# Output of a DFT surrogate for possibly hypothetical materials (not first-principles results)

GaP/In0.4375Ga0.5625As0.1875P0.8125 on AlAs0.5P0.5(001); ML-HSE06+SOC (remark: this method failed a lab check); ΔEv (GaP relative to In0.4375Ga0.5625As0.1875P0.8125): -0.11 eV